Values estimated by a neural network for materials that may not exist.

With ML-r2SCAN meta-GGA, we obtain for Mg15Sn2GeAu12 in R3m a C44 of 22.5 GPa.

Calculations on C8H14N2O9Ca in C2/c with ML-r²SCAN+rVV10 yield a C44 of 11.1 GPa.

With ML-r2SCAN meta-GGA, we obtain for SrCuScS3 in Cmcm a C44 of 14.1 GPa.

Calculations on LiCo6Ge6 in P6/mmm with ML-r2SCAN meta-GGA yield a C44 of 91.2 GPa.

With ML-r2SCAN meta-GGA, we obtain for Sr2PtCuP2 in P-6m2 a C44 of 41.2 GPa.

With ML-r²SCAN+U+rVV10, we obtain for NbI3 in P-1 a C44 of 9.5 GPa.

With ML-r²SCAN+rVV10, we obtain for Mg2Si2AsP3 in C2 a C44 of 50.7 GPa.

With ML-r2SCAN meta-GGA, we obtain for melilite-type Sr2ZnGe2O7 a C44 of 34.5 GPa.

Calculations on Sc2Ir5B4 in Fmmm with ML-r2SCAN meta-GGA yield a C44 of 98.1 GPa.

Calculations on La3Ta2N6 in I4/mmm with ML-r2SCAN meta-GGA yield a C44 of 71.4 GPa.

With ML-r2SCAN meta-GGA, we obtain for Fe2MgRh2 in Immm a C44 of 59.2 GPa.

Calculations on CaMo3Mn3OsO12 in P-3m1 with ML-r²SCAN+U yield a C44 of 78.8 GPa.